| formula | space group | case | functional | remark | (-1/0) defect level above the top of the valence band [eV] |
|---|---|---|---|---|---|
| As2Se2S | P42/mcm | interstitial H | ML-DFT-HSE06 | further charges may be stable | 0.6 |
| tetragonal calcium zinc fluoride CaZnF4 | I41/a | F(i) | ML-r2SCAN with HSE06 band edges | further charges may be stable | 2.0 |
| rhombohedral Co2Si3Se3 | R-3 | N(Se) | ML-r2SCAN with HSE06 band edges | further charges may be stable | 0.1 |
| BeCN2 | I-42d | C on N's site | ML-DD-RSH-CAM | further charges may be stable | 3.4 |
| Li4HfTiO6 | C2 | Zr on Hf's site | ML-r2SCAN with HSE06 band edges | further charges may be stable | 4.7 |
| rhombohedral gallium aluminum fluoride GaAlF6 | R-3 | Ti(Al) | ML-DD-RSH-CAM | further charges may be stable | 9.3 |
| orthorhombic TiLa2O5 | - | substitutional vanadium on the O site | ML-r2SCAN with HSE06 band edges | further charges may be stable | 3.8 |
| stannite-type SnZnAg2S4 | - | Li(Zn) | ML-r2SCAN with HSE06 band edges | further charges may be stable | 0.1 |
| monoclinic Ca2SiSe4 | P21/m | Si(Se) | ML-DFT-HSE06 | further charges may be stable | 1.7 |
| monoclinic GaAgSSe | Cc | Pt(Se) | ML-DFT-HSE06 | further charges may be stable | 1.0 |
| rhombohedral magnesium mercury telluride MgHgTe2 | R3m | Hg(Mg) | ML-DD-RSH-CAM | further charges may be stable | 1.5 |
| tetragonal Cs3GeH5 | I4/mcm | Ge(i) | ML-r2SCAN with HSE06 band edges | further charges may be stable | 2.5 |
| orthorhombic lanthanum magnesium zinc telluride La2MgZnTe5 | Cmc21 | Li(Zn) | ML-r2SCAN+rVV10 with HSE06 band edges | further charges may be stable | 0.0 |
| CdGeAsP | Cc | Al on Ge's site | ML-r2SCAN with HSE06 band edges | further charges may be stable | 0.0 |
| KNa2AgBr4 | Cmcm | Br vacancy | ML-DD-RSH-CAM | further charges may be stable | 4.7 |
| tetragonal barium lanthanum palladium oxide BaLa2PdO5 | P4/mbm | N(O) | ML-r2SCAN with HSE06 band edges | further charges may be stable | 1.7 |
| ZnBeSi2N4 | I-4 | Li on Zn's site | ML-DFT-HSE06 | further charges may be stable | 0.7 |
| monoclinic magnesium zinc oxide Mg5ZnO6 | C2/m | Sc(Zn) | ML-DD-RSH-CAM | further charges may be stable | 7.2 |
| tetragonal lead titanium oxide PbTiO3 | I4/m | H(i) | ML-DFT-HSE06 | further charges may be stable | 3.4 |
| monoclinic Ca6Sb2AsP | P21/c | S(P) | ML-r2SCAN+rVV10 with HSE06 band edges | further charges may be stable | 1.8 |
| thortveitite-type Lu2Si2O7 | - | Mg(Lu) | ML-DFT-HSE06 | further charges may be stable | 0.9 |
| monoclinic calcium magnesium sulfide Ca5MgS6 | C2/m | Li(Mg) | ML-r2SCAN+rVV10 with HSE06 band edges | further charges may be stable | 0.4 |
| orthorhombic terbium indium gallium nitride Tb12In3GaN16 | Pbca | N(i) | ML-r2SCAN with HSE06 band edges | further charges may be stable; 4f levels left out | 1.2 |
| cubic Cs2P15S3 | Fm-3m | Sb(S) | ML-r2SCAN with HSE06 band edges | further charges may be stable | 1.2 |
| MgAl2C2 | P-3m1 | Sc on Mg's site | ML-DD-RSH-CAM | further charges may be stable | 2.5 |
| monoclinic bismuth zirconium niobium oxide Bi3ZrNbO9 | P21 | V(Bi) | ML-r2SCAN with HSE06 band edges | further charges may be stable | 1.0 |
| trigonal calcium zinc arsenide CaZn2As2 | P-3m1 | O(Ca) | ML-DD-RSH-CAM | further charges may be stable | 0.4 |
| orthorhombic lead strontium chloride Pb2SrCl4 | Fdd2 | O(Cl) | ML-DFT-HSE06 | further charges may be stable | 0.3 |
| Na3RhO3 | I-43m | Rh vacancy | ML-r2SCAN with HSE06 band edges | further charges may be stable | 1.6 |
| Ba3Al3As5 | R-3c | C on As's site | ML-DFT-HSE06 | further charges may be stable | 0.3 |
| orthorhombic strontium gallium aluminum selenide Sr2GaAlSe5 | Cmc21 | Li(Sr) | ML-r2SCAN+rVV10 with HSE06 band edges | further charges may be stable | 0.5 |
| PdSe2O5 | C2/c | Cl on O's site | ML-DFT-HSE06 | further charges may be stable | 2.4 |